ML-r²SCAN gives Mg16Cd7GeSe8S16 (space group Pm) an ion-clamped dielectric constant (r²SCAN) of 4.62.
ML-r²SCAN+rVV10 with HSE06 band edges predicts that the orthorhombic ScAlN2(010) [wurtzite (10-10)]/cubic AlP(110) heterojunction has a hole barrier from ScAlN2 into AlP of -1.13 eV.
ML-r²SCAN predicts that Ti9InW2N14 (space group P63/mmc) has a predicted Eg of 0.00 eV.
ML-r²SCAN+rVV10 with HSE06 band edges predicts that the rhombohedral RbNdO2(10-14)/monoclinic AlNbO4(001) heterojunction (remark: 4f levels left out) has a hole barrier from RbNdO2 into AlNbO4 of 1.44 eV.
ML-r²SCAN+rVV10 gives MgAlGaSe4 (space group I-4) (at 300 K) an isotopically pure lattice thermal conductivity of 7.7 W m-1 K-1.
ML-r²SCAN with HSE06 band edges gives Al on Ge's site in CdGeN2 (space group I-42d) (remark: further charges may be stable) a (−1/0) charge transition level above the VBM of 0.40 eV.
ML-r²SCAN and r²SCAN+rVV10 gives Sr3Zr2Bi4O13 (space group I41/amd) an electronic dielectric constant of 4.80.
an ML model of the study of a defect (r²SCAN, against HSE06's band edges, with one trapped carrier's self-interaction removed) predicts that F on S's site in CaLaAgS3 (space group Pnma) (remark: further charges may be stable) has an E_form (mid-gap Fermi level, growth conditions favoring the defect) of 1.47 eV.
ML-r²SCAN predicts that SrAl2O4 (space group P21) has a shear modulus of 48.9 GPa.
ML-r²SCAN predicts that Ba2Sr10MgNb2Ni4 (space group Cm) has a heat of formation of 0.06 eV per atom.
ML-HSE predicts that a cobalt atom occupying a gold lattice site (Co_Au) in BaLaAuTeSe2 (space group Cmcm) (remark: further charges may be stable) has a (0/+1) charge transition level above the VBM of 0.41 eV.
an ML model of a learned potential predicts that a-Al–Si–Ti–O–N (18.8 at.% Al, 15.6 at.% Si, 4.7 at.% Ti, 45.1 at.% O and 15.8 at.% N) has a specific mass of 2.87 g/cm³.
ML-r²SCAN+rVV10 gives the cubic PrB6(111)/cubic CdTe(110) interface (remark: this method failed a lab check) a W_sep of 0.49 J/m2.
ML-r²SCAN with HSE06's shift predicts that amorphous Zr80Mg12Sr8 oxynitride with 20% N (remark: a learned potential made the glass; this method failed a lab check) has a predicted Tauc bandgap Eg of 3.69 eV.
ML-r²SCAN+rVV10 with HSE06 band edges predicts that cubic LaRu2(110) deposited on orthorhombic CaTiO3(100) (remark: this method failed a lab check) has an n-SBH of 0.20 eV.
ML-r²SCAN+rVV10 gives Sr(111)/SnO(001) (remark: this method failed a lab check) a W_sep of 0.56 J/m2.
ML-r²SCAN predicts that the (001) facet of ZnHf4Au5 (space group I4/m) has a ΔE_CO* (r2SCAN) of -1.30 eV.
ML-HSE06 on a learned potential's paths predicts that oxygen interstitial migration in C8H6BrIN2O3 (space group P-1) (path: the easiest) has an activation barrier for hopping of 0.71 eV.
ML-r²SCAN gives Sb2O(PoO4)2 (space group P41212) a static relative permittivity of 18.8.
ML-r²SCAN predicts that the (130) facet of LaY3Fe16Si24 (space group Cmmm) has a γ_surf of 1.79 J/m2.
ML-HSE predicts that the magnesium vacancy (V_Mg) in Li2Mg2US6 (space group C2/m) (remark: further charges may be stable) has a (−1/0) charge transition level above the VBM of 0.81 eV.
ML-r²SCAN gives YRh on InGaP2(001) an interface energy E_int of -0.68 J/m2.
ML-HSE predicts that a germanium atom occupying an antimony lattice site (Ge_Sb) in NaNb2FeSbO9 (space group P21/m) (remark: further charges may be stable) has a (−1/0) charge transition level above the VBM of 0.66 eV.
ML-r²SCAN+rVV10 gives CuAsO4 (space group C2/m) a hole effective mass of 2.75 m_e.